Values estimated by a neural network for real and hypothetical materials.

ML-r2SCAN+rVV10 gives ZnMnP2S6 (P-1) a predicted band gap of 1.98 eV.
ML-r2SCAN predicts that MnTa on amorphous Al2O3 with 4.5 O/nm² between them (remark: a learned potential made the glass; this method failed a lab check) has an effective work function of 4.27 eV.
ML-r2SCAN+rVV10 gives amorphous Si34S51Se15 (remark: a learned potential made the glass) a formation energy of -0.55 eV/atom.
ML-r2SCAN+rVV10 gives BaMnAl$_{2}$PO$_{8}$ (No. 40) a bulk modulus of 95 GPa.